Rough figures, taken from calculations and perturbed at random

Crystal & Space group & Case & Theory & Binding energy (positive if they attract) (Mg_Hf(0) + Zr_Hf(0) → Mg_Hf–Zr_Hf(0)) [eV] \\
\hline
monoclinic hafnia & P21/c & Zr on the Hf site neighboring Mg on the Hf site & approximate HSE06 & 0.04 \\